formula	symmetry	method	estimated band gap [eV]
YPC₂N₄	P1̄	ML-DFT (r2SCAN)	2.7